Surrogate-model predictions

We ran estimated HSE06 on Ge at a site normally held by Al directly beside substitutional Ni on the Al site in wurtzite AlN (remark: shallow levels aren't counted) and found that its +1/0 ionization level above the VBM is 0.91 eV. When a single Be atom replacing Al adjacent to the N_i defect in theta-Al2O3 is calculated with surrogate HSE06, the binding energy associated with Be_Al(0) + N_i(+2) → Be_Al–N_i(+2) is 1.64 eV. When Ba at a site normally held by Hf immediately neighbouring Sr substituting for Hf in monoclinic HfO2 is calculated with surrogate HSE06 (remark: shallow levels aren't counted), the transition level for -2/-4 relative to the VBM is 2.27 eV. We ran estimated HSE06 on mobile interstitial B in the +1 charge state in rutile GeO2 and found that its rate-limiting migration barrier is 1.53 eV. When a defect pair of interstitial vanadium and a C interstitial in 4H-SiC is calculated with surrogate HSE06, the complex binding energy (positive means attraction) for (C_i–vanadium_i)^{-} from C_i^{-} + vanadium_i^{0} is 3.16 eV. We ran estimated r2SCAN on the +1 state of interstitial F in wurtzite GaN and found that its kinetic barrier to long-range diffusion is 1.71 eV. When interstitial Cr, q = +3 in WSe2 (P63/mmc) (bulk 2H) is calculated with surrogate r2SCAN, the migration energy is 1.4 eV. When the Be_Ce-Li_Ce pair in fluorite CeO2 is calculated with estimated HSE06 (remark: shallow levels aren't counted), the transition level above valence band (+2/+1) is 0.59 eV.